Estimated by a model fitted to DFT

Formula	Theory	Remark	Ideal work of separation [J m⁻²]
silver subfluoride (10-10) grown on V3B2 (100)	estimated r²SCAN+rVV10	-	3.93
bismuth (0001) bonded to lithium niobate-structured lithium tantalate (11−20)	estimated r²SCAN+rVV10	this method failed a lab check: a work of adhesion's change between two substrates	0.34
Pm-3m YPt3(110) on C2/m NbSb2(001)	estimated r²SCAN+rVV10	-	3.81
P63/mmc Ti(0001) on F-43m ScPtSb(110)	estimated r²SCAN+rVV10	this method failed a lab check: work of separation	3.11
rhombohedral alumina (0001) grown on cesium lead chloride (100)	estimated r²SCAN+rVV10	-	1.09
rhodium (111) bonded to ruthenium diboride-structured osmium diboride (110)	estimated r²SCAN+rVV10	this method has passed no lab check, and failed one on pairs that react	4.52
Fd-3m HfMo2(100) on P-4m2 Si3Ge(112) [diamond structure (110)]	estimated r²SCAN+rVV10	this method failed a lab check: work of separation	4.58
ZrIr3 (100) grown on ruthenium (10-11)	estimated r²SCAN+rVV10	-	5.71
MnIr (112) grown on zirconium digermanide (001)	estimated r²SCAN+rVV10	-	3.37
Im-3m Li(100) on Pm-3m SmRh(100)	estimated r²SCAN+rVV10	-	2.63
tantalum phosphide (001) grown on LiTl (110)	estimated r²SCAN+rVV10	-	2.63
gold(III) oxide (010) grown on MgMoN2 (0001)	estimated r²SCAN+rVV10	-	4.13
YPt3 (100) grown on barium selenide (100)	estimated r²SCAN+rVV10	this method failed a lab check: work of separation	1.39
R3c BiFeO3(11-20) on P-4m2 AlGaAs2(112) [zincblende (110)]	estimated r²SCAN+rVV10	-	1.74
P42/mnm MgF2(110) on Pna21 ZnCl2(010)	estimated r²SCAN+rVV10	-	0.64
P63/mmc Co(0001) on Fm-3m HfO2(111)	estimated r²SCAN+rVV10	this method failed a lab check: work of separation	1.12
MgCu2 (100) grown on tetragonal molybdenum dioxide (001)	estimated r²SCAN+rVV10	-	2.19
P42/mnm MoO2(100) on P-62m CaAgAs(10-10)	estimated r²SCAN+rVV10	this method failed a lab check: work of separation	1.21
P-31c Ti3O(0001) on Pm-3m YPt3(111)	estimated r²SCAN+rVV10	-	5.19
dicalcium stannide (100) grown on lead selenide (100)	estimated r²SCAN+rVV10	-	1.02
FeNi3 (111) grown on Ba2TiSi2O8 (100)	estimated r²SCAN+rVV10	this method failed a lab check: work of separation	1.01
tungsten disilicide (001) grown on lithium (100)	estimated r²SCAN+rVV10	-	2.39
magnesium aluminate (100) grown on silicon (110)	estimated r²SCAN+rVV10	-	2.37
cobalt (0001) bonded to CrB-structured tantalum monoboride (111)	estimated r²SCAN+rVV10	this method has passed no lab check, and failed one on pairs that react	4.55
P21212 Pd7Se4(110) on I4/mmm In(001)	estimated r²SCAN+rVV10	-	1.96
P4/mmm BaNb4O6(001) on Fm-3m VN(100)	estimated r²SCAN+rVV10	-	2.05
I4/mmm Y2BiO2(103) on P-62m TaN(11-20)	estimated r²SCAN+rVV10	-	1.65
Fm-3m LaS(100) on Fm-3m LuS(100)	estimated r²SCAN+rVV10	-	0.77
iridium monosilicide (101) grown on molybdenum digermanide (001)	estimated r²SCAN+rVV10	-	3.17
β-W (111) grown on actinium dihydride (111)	estimated r²SCAN+rVV10	-	3.03
iron platinum (100) grown on calcium chloride (100)	estimated r²SCAN+rVV10	this method failed a lab check: work of separation	0.71
gadolinium aluminate (001) grown on lanthanum gallate (001)	estimated r²SCAN+rVV10	-	3.3